Estimates, from a fitted model

ML-estimated low-frequency dielectric constant
Sr2NiSi2O7, 8.4
Ba1.92Nd0.0376Ho0.0024Ce0.04MgGe2O7, 8.8
SrNa0.1Li1.9Ta2O7, 36.0
SrZr2O5, 20.7
SrCu0.92Sc0.1584Cd0.0016Si1.92O6, 7.3
NdSnO3, 19.4
SrCaTi2S6, 81
Sr3WSe5Cl2, 11.8
TbBr0.1I2.9 (No. 148), 7.2
ZnCu2Ge2O7, 8.8
Li3I5O9, 8.8
Ca0.0725Cd1.3775Ti0.45In1.1O4, 23.8
Na4Li3GdO10, 9.1
Sr3Nb2HgO9, 41.9
PtGeO4, 12.3
Na0.2Ag1.8MoO4, 9.9
Cd0.95Ni0.05O, 18.7
Ba2HoNb0.9Ta0.1Ce0.018O6.036, 39.2
Pr2Ir1.6Bi0.4O7 (No. 227), 18.9
ZnAlGeO4(ORb), 7.2
Sb0.01P0.99 (No. 64), 12.6
Mg0.41Zn0.59O, 7.4
Sr2NiTeS6, 13.7
BaVAgO4, 12.6